Surrogate-model predictions

compound & functional & remark & ideal work of separation (W$_{sep}$) [J/m2] \\
\hline
ZrNi$_{3}$ (0001) (P6$_{3}$/mmc) on top of Pt (111) (Fm-3m) & estimated r2SCAN+rVV10 & - & 4.56 \\
Nb$_{3}$Te$_{4}$ (10-10) (P6$_{3}$/m) on top of LuRh$_{2}$ (100) (Fd-3m) & estimated r2SCAN+rVV10 & - & 2.35 \\
Ti$_{2}$Se (100) (Pnnm) on top of Ag$_{2}$BaSnS$_{4}$ (001) (I222) & estimated r2SCAN+rVV10 & this method failed a lab check: work of separation & 2.16 \\
TiW (110) (Fd-3m) [bcc (110)] on top of Pt (110) (Fm-3m) & estimated r2SCAN+rVV10 & - & 5.8 \\
IrO$_{2}$ (110) (P4$_{2}$/mnm) on top of NbSe$_{3}$ (001) (P2$_{1}$/m) & estimated r2SCAN+rVV10 & - & 1.11 \\
I41/a SrMoO4(001) on P4/nmm SnO(001) & estimated r2SCAN+rVV10 & - & 0.46 \\
Pnna BiNbO4(010) on I4/mcm Ba3SiO5(110) & estimated r2SCAN+rVV10 & - & 1.49 \\
WSi$_{2}$ (110) (I4/mmm) on top of Mn$_{2}$Au (001) (I4/mmm) & estimated r2SCAN+rVV10 & - & 3.34 \\
Ru (10-10) (P6$_{3}$/mmc) on top of CoPt (001) (P4/mmm) & estimated r2SCAN+rVV10 & - & 5.16 \\
Ni (111) (Fm-3m) on top of ZrO$_{2}$ (110) (Fm-3m) & estimated r2SCAN+rVV10 & this method failed a lab check: work of separation & 1.47 \\
Nb (100) (Im-3m) on top of Ni$_{2}$B (101) (I4/mcm) & estimated r2SCAN+rVV10 & - & 4.94 \\
BaI$_{2}$ (001) (Pnma) on top of Ca$_{3}$VN$_{3}$ (001) (Cmcm) & estimated r2SCAN+rVV10 & - & 0.71 \\
LaGa$_{2}$ (0001) (P6/mmm) on top of Li (111) (Im-3m) & estimated r2SCAN+rVV10 & - & 2.19 \\
CuAlO$_{2}$ (01-12) (R-3m) on top of GaGeTe (0001) (R-3m) & estimated r2SCAN+rVV10 & - & 0.35 \\
Ni$_{3}$Sn$_{4}$ (100) (C2/m) on top of Sr$_{2}$Ru$_{3}$O$_{10}$ (100) (C2/m) & estimated r2SCAN+rVV10 & - & 1.68 \\
In (101) (I4/mmm) on top of TbMg (100) (Pm-3m) & estimated r2SCAN+rVV10 & - & 2.27 \\